At the ML-PBEsol+SOC level, Pb3Sb8 (#166) shows a ρ(300 K) of 47 micro-ohm cm.
At the ML-r²SCAN with HSE06 band edges level, AlN (0001) covered by ZrAl3 (remark: this method failed a lab check) shows an electron barrier height of 2.57 eV.
According to ML-r²SCAN+rVV10 with HSE06 band edges, a film of Zn (0001) on BaSO4 (001) has an electron barrier height of 3.96 eV.
According to ML-RPBE, the (10-1) surface of ScHf5C6 (C2/m) has an energy of adsorption of OH (GGA-RPBE) of -0.09 eV.
According to ML-r²SCAN+rVV10, C4H10CuIN2 (#12) has a predicted VBM–CBM gap of 2.62 eV.
According to ML-r2SCAN, crystalline Hf3W deposited on a-Al2O3, with 4.5 interfacial O atoms per nm² (remark: a learned potential made the glass) has a W_sep (unrelaxed) of 2.89 J m⁻².
According to an ML model of a learned potential, amorphous Sr43Al31Si26 oxide has a density (d) of 3.50 g/cm³.
At the ML-r2SCAN level, In2Mg3Ti3 (#38) shows a predicted VBM–CBM gap of 0.00 eV.
At the ML-r²SCAN+rVV10 with HSE06 band edges level, the Ni2Si (001)/Bi2Te3 (0001) interface (remark: this method failed a lab check) shows an electron barrier height of -0.65 eV.
According to ML-r²SCAN+rVV10, the (-113) surface of Ba8LiAgSb2Te6 (P1) has an IP of 3.85 eV.
According to ML-r²SCAN+rVV10 with HSE06 band edges, 1L-arsenene supported on TiSe2 (remark: this method failed a lab check) has an electron barrier height of 1.67 eV.
At the ML-r2SCAN level, Na2O6SnTe (#14) (remark: without LO-TO splitting) shows a top zone-centre optical mode of 804 1/cm.